Machine-learning estimates, not calculations

formula; functional; remark; work of separation [J/m²]
PrPt₂(100) on YPt₂(100); ML-r2SCAN+rVV10; -; 4.15
Ir₄Si₅(001) on InSe(0001) (P6̄m2); ML-r2SCAN+rVV10; this method failed a lab check: work of separation; 0.71